Machine-learning estimates, not calculations

ML-estimated r²SCAN+rVV10 run on Cmcm ZrTe5(010) on P-3m1 La2O3(01-11) (remark: this method failed a lab check: work of separation) finished: work of separation = 0.4 J/m²